Machine-learning estimates for real and hypothetical materials:

When Y3Ru2Sb (P4/mmm) is calculated with ML-r2SCAN meta-GGA, the second-order elastic constant C12 is 59 GPa.